In place of calculations or measurements, all entries below give a machine-learned model's estimate of what the named method would yield. Some random noise has been added.

Turning to Cr(110) deposited over boron impurities at 8.4e14 cm⁻² on NiGe(011) (remark: not checked against measurements), the surrogate r²SCAN relaxed work of adhesion amounts to about 3.30 J/m².
Using surrogate HSE06, we find that the binding energy E_b (neutral pair from neutral constituents, positive if bound) for a complex of a Se-site vacancy and a Ge dopant on a Zn site (V_{Se}–Ge_{Zn}) in ZnSe is 2.28 eV.
Within the surrogate HSE06 approximation, the Eb (positive = bound) for neutral pair from neutral constituents for a complex of Mn in an interstitial position and Cr on the Ge site (Mn_{i}–Cr_{Ge}) in zinc-blende SiGe (F-43m, an ordered alloy) takes the value 2.12 eV.
In the surrogate HSE06 description of the defect in diamond cubic silicon (Fd-3m, no. 227) made by adding the B_i defect to a monovacancy with two Ga substituted in its first shell (remark: all defects neutral), the binding energy of the added interstitial is 5.8 eV.
For the Be3AsV complex in Ge, the total binding energy (energy released on assembling the neutral cluster from isolated neutral defects) expected from surrogate HSE06 is 3.4 eV.
For the association energy (> 0 is attractive) for neutral defects for the Pt-O pair (Pt_Si–O_i) in β-silicon nitride (P6_3/m), the surrogate HSE06 value is 1.5 eV.
We consider aluminum at an interstitial site at the interface of Si(100) with an overlayer of CaGe (CrB type) (remark: an idealized interface), for which the surrogate r²SCAN interface segregation energy (lowest-energy interface site minus semiconductor bulk site) is -1.18 eV.
According to surrogate r²SCAN, the relaxed work of separation (impurity left on the energetically preferred surface) for Os(0001) in contact with Pd₂Si(112̄1) across an interface containing 0.12 ML of chlorine (remark: not checked against measurements) equals about 1.9 J/m².
In surrogate r²SCAN, the relaxed work of separation (impurity left on the energetically preferred surface) associated with the Bi(0001)-on-VC(001) interface carrying sulfur at a coverage of 1.33 ML (remark: not checked against measurements) is 0.1 J/m².
If you need the complex binding energy (energy cost of separating the pair) for neutral pair from neutral constituents for the Hf–Fe complex (HfSi–FeSi) in silicon, surrogate HSE06 gives 1.6 eV.
For reference, the surrogate r²SCAN separation energy per unit area (after relaxation, impurity kept on the side that minimizes the energy) for TiN(001) on Ti-terminated TiB₂(0001) with 4.2 atoms/nm² of oxygen between them (remark: not checked against measurements) is 1.1 J/m².
The neutral-pair binding energy for an adsorbed aluminum atom adjacent to the ruthenium-on-Mo substitution in single-layer MoS₂, according to surrogate HSE06, is 1.9 eV.
For substitutional F adjacent to substitutional Ti in diamond-cubic germanium, surrogate HSE06 gives the binding energy (positive if bound) for neutral defects as 2.1 eV.
The surrogate r²SCAN result for the interfacial segregation energy of the boron interstitial at an interface site in the Li/SiGe(100) stack (remark: an idealized interface) is -2.74 eV.
